These calculated values have been blurred a little, so none is exact

We ran approximate HSE06 on interstitial H next to interstitial H in sapphire (Al2O3) and found that its 0/-2 level relative to the VBM is 7.02 eV.
We ran approximate HSE06 on W substituting for In and C on the O sublattice on neighbouring sites in bixbyite In2O3 (remark: C_O–W_In(+5) has rearranged away from the named sites; the host may rearrange around C_O–W_In(+5); C_O–W_In(+5) may not be converged; a level of C_O–W_In may be missing) and found that its thermodynamic +5/+3 level above the valence band is 0.73 eV.
When the Si monovacancy with one C atom in place of a host Si atom as its nearest neighbour in beta-Si3N4 is calculated with approximate HSE06 (remark: C_Si–v_Si can rearrange into a lower defect; v_Si can rearrange into a lower defect), the complex binding energy, C_Si(0) + v_Si(0) → C_Si–v_Si(0) is 2.72 eV.
When niobium replacing a zirconium atom beside lanthanum at a zirconium site in monoclinic ZrO2 is calculated with approximate HSE06, the energy lowering upon pairing, La_Zr(0) + Nb_Zr(+1) → La_Zr–Nb_Zr(+1) is 0.55 eV.